Machine-learning estimates, not calculations

Formula  Method  Remark  Result
columbite-type CaNb₂O₆ (100) on top of orthorhombic perovskite YScO₃ (001)  ML-predicted r2SCAN+rVV10  -  ideal work of separation (W_sep) 1.01 J/m2
P63/mmc BaAgP(10-10) on F-43m SiC(110)  ML-predicted r2SCAN+rVV10  -  ideal work of separation (W_sep) 1.32 J/m2
face-centered cubic Au (110) on top of tetragonal Bi₂OS₂ (001)  ML-predicted r2SCAN+rVV10  this method failed a lab check: work of separation  ideal work of separation (W_sep) 0.9 J/m2
tetragonal ZrSiS (001) on top of hcp Er (10-10)  ML-predicted r2SCAN+rVV10  -  ideal work of separation (W_sep) 2.22 J/m2
orthorhombic BaZnF₄ (110) on top of t-HfO₂ (001)  ML-predicted r2SCAN+rVV10  -  ideal work of separation (W_sep) 1.29 J/m2
tetragonal FePd (001) on top of tetragonal CoPt (100)  ML-predicted r2SCAN+rVV10  -  ideal work of separation (W_sep) 5.39 J/m2
P42/mbc SeO2(100) on Fm-3m SrCl2(111)  ML-predicted r2SCAN+rVV10  -  ideal work of separation (W_sep) 0.36 J/m2
orthorhombic Al₂TiO₅ (010) on top of monoclinic V₂O₅ (001)  ML-predicted r2SCAN+rVV10  -  ideal work of separation (W_sep) 0.23 J/m2
face-centered cubic Pd (111) on top of rhombohedral AgInO₂ (01-12)  ML-predicted r2SCAN+rVV10  this method failed a lab check: work of separation  ideal work of separation (W_sep) 1.67 J/m2
face-centered cubic Al (111) on top of rhombohedral Sb₂TeSe₂ (0001)  ML-predicted r2SCAN+rVV10  this method failed a lab check: work of separation  ideal work of separation (W_sep) 0.45 J/m2
orthorhombic Pd₇Se₄ (010) on top of body-centered cubic Mo (100)  ML-predicted r2SCAN+rVV10  -  ideal work of separation (W_sep) 3.88 J/m2
Pm-3m TiRe(100) on Cmcm YGe(001)  ML-predicted r2SCAN+rVV10  -  ideal work of separation (W_sep) 3.46 J/m2
tetragonal Mo₅Si₃ (101) on top of hexagonal Ru (10-11)  ML-predicted r2SCAN+rVV10  -  ideal work of separation (W_sep) 5.27 J/m2
I4/mmm NbGa3(101) on P21/m Ir4Si5(001)  ML-predicted r2SCAN+rVV10  -  ideal work of separation (W_sep) 2.89 J/m2
orthorhombic Y₃Ge₄ (001) on top of tetragonal Pt₂Si (101)  ML-predicted r2SCAN+rVV10  -  ideal work of separation (W_sep) 2.54 J/m2
Au(001) on N-ended Ti3AlN(111) (antiperovskite structure)  ML-predicted r2SCAN+rVV10  this method has passed no lab check, and failed one on pairs that react  separation work 2.48 J/m2
orthorhombic PdSi (111) on top of orthorhombic Fe₃Al₂Si₄ (001)  ML-predicted r2SCAN+rVV10  -  ideal work of separation (W_sep) 3.81 J/m2
Im-3m Li(111) on I-42d CuAlS2(101)  ML-predicted r2SCAN+rVV10  this method failed a lab check: work of separation  ideal work of separation (W_sep) 1.5 J/m2
B1 LaBi (100) on top of cubic TaN (100)  ML-predicted r2SCAN+rVV10  -  ideal work of separation (W_sep) 1.23 J/m2
orthorhombic Ca₂Si (011) on top of bixbyite Dy₂O₃ (110)  ML-predicted r2SCAN+rVV10  -  ideal work of separation (W_sep) 1.37 J/m2
WC-type ZrTe (11-20) on top of trigonal CaSb₂O₆ (10-11)  ML-predicted r2SCAN+rVV10  this method failed a lab check: work of separation  ideal work of separation (W_sep) 2.47 J/m2
β-gallia-structured Ga₂O₃ (010)/TiAl (101) interface  ML-predicted r2SCAN+rVV10  this method failed a lab check: a work of adhesion's change between two substrates  separation work 3.07 J/m2
hexagonal VB₂ (10-12) on top of tetragonal Ga₂Te₅ (121)  ML-predicted r2SCAN+rVV10  this method failed a lab check: work of separation  ideal work of separation (W_sep) 2.22 J/m2
cubic ZrN (100) on top of A-Nd₂O₃ (0001)  ML-predicted r2SCAN+rVV10  this method failed a lab check: work of separation  ideal work of separation (W_sep) 1.63 J/m2